| formula | space group | case | functional | remark | result |
|---|---|---|---|---|---|
| amorphous Lu66Zr34 oxynitride with 12% N | - | - | ML-r2SCAN+rVV10 | a learned potential made the glass | density 8.01 g/cm³ |
| TmGaS3 | #40 | S vacancy | ML-DD-RSH-CAM | further charges may be stable; 4f levels left out | transition level above valence band (0/-1) 3.37 eV |
| Au(111) on TaC(110) (rock salt structure) | - | - | ML-r2SCAN+rVV10 | this method failed a lab check | work of separation 3.04 J/m² |
| La2Po2O7(1 0 2) surface | #51 | from the bulk band edges | ML-DFT (r2SCAN) | - | ionization energy 4.98 eV |
| Ag2LaV2O7(1 1 2) surface | #139 | - | ML-DFT (r2SCAN) | - | surface energy 0.67 J/m2 |
| HfPdGe2Sb2 | #99 | - | ML-DFT (r2SCAN) | - | shear modulus 49 GPa |
| non-crystalline Si0.64Al0.25Ta0.11O1.07N0.57 | - | - | an ML model of a learned potential | - | density 3.42 g/cm³ |
| ZnS(001) covered by ZrW2 | - | - | ML-r2SCAN with HSE06 band edges | this method failed a lab check | electron barrier 1.02 eV |
| Y2MgAl | #225 | - | ML-DFT (r2SCAN) | - | energy of formation -0.30 eV/atom |
| Y3MgZn2(0 0 1) surface | #123 | - | ML-DFT (r2SCAN) | - | work function 3.52 eV |
| YIr(BO3)2(0001) surface | #148 | from the bulk band edges | ML-hybrid DFT (HSE06) | - | ionization energy 5.68 eV |
| non-crystalline Si0.81Sc0.19O1.16N0.5 | - | - | an ML model of a learned potential | - | density 2.74 g/cm³ |
| Al2O3(100) [C2/m]/Co3O4(100) [Fd-3m] junction | - | - | ML-r2SCAN+rVV10 | this method failed a lab check | work of separation 1.36 J/m² |
| Bi4PtTe3(11-20) surface | #160 | - | ML-DFT (PBEsol) | - | surface energy 0.44 J/m2 |
| interface of InGaP (In content 50%) with InAlP (In content 31.25%), coherently strained to (110)-oriented GaAs | - | - | ML-HSE06 with spin–orbit coupling | this method failed a lab check | electron barrier from the first layer into the second -0.10 eV |
| Si(100) covered by MgGa2 | - | - | ML-DFT (r2SCAN) | - | interface energy 0.80 J/m² |
| triple perovskite Ba3NiNb2O9(01-12) surface | - | from the bulk band edges | ML-r2SCAN+U | - | ionization energy 5.69 eV |
| Co3MoTeO8 | #18 | - | ML-r2SCAN+U | without LO-TO splitting | top optical phonon 887 cm-1 |
| Al3Sc(111) on CoSi2(110) (fluorite structure) | - | - | ML-r2SCAN+rVV10 | this method failed a lab check | work of separation 2.97 J/m² |
| non-crystalline MgO–TiO2–B2O3 (82.1 mol% MgO, 12.6 mol% TiO2, 5.3 mol% B2O3) | - | - | ML-r2SCAN+rVV10 | a learned potential made the glass | formation energy -2.93 eV/atom |
| Y8Mg3Nb5GeTe12 | P-4m2 | - | ML-r2SCAN+rVV10 | - | predicted band gap 0.00 eV |
| Se | #152 | H interstitial, in the growth limit that most favours this defect | ML-r2SCAN+rVV10 with HSE06 band edges | further charges may be stable | formation energy with Fermi level in mid gap 1.63 eV |
| Ca3Mn2Ga9(1 2 3) surface | #71 | - | ML-r2SCAN+rVV10 | - | work function 3.89 eV |
| ZnSc2O4 | Cccm | interstitial Sc | ML-hybrid DFT (HSE06) | further charges may be stable | transition level above valence band (+1/0) 4.48 eV |
| Ca3Mg3Ta14Si5 | P4/nmm | neutral Mg vacancy, Mg-rich | ML-DFT (r2SCAN) | - | defect formation energy 1.39 eV |
| Fm-3m BaSe(100) on Fm-3m CdF2(110) | - | - | ML-r2SCAN+rVV10 with HSE06 band edges | - | valence offset (film less substrate) 3.96 eV |
| AgCuCdGeSe4 | #82 | - | ML-DFT (r2SCAN) | - | hole mass 0.69 m_e |
| CaAl4O7(100) [C2/c]/SrBi2O4(100) [C2/m], fit 2 | - | - | ML-r2SCAN+rVV10 with HSE06 band edges | - | valence offset (film less substrate) -1.02 eV |
| AlTaSe4(1 1 0) surface | #60 | from the bulk band edges | ML-DFT (r2SCAN) | - | ionization energy 5.83 eV |
| Co2Ni2Ga | #139 | neutral Ga vacancy, Ga-rich | ML-DFT (r2SCAN) | - | defect formation energy 2.13 eV |
| Li8Ni7Sn8Pd | #187 | - | ML-DFT (r2SCAN) | - | predicted band gap 0.00 eV |
| ordered ZnSe0.875S0.125 | #216 | - | ML-DFT (r2SCAN) | - | electronic permittivity 6.26 |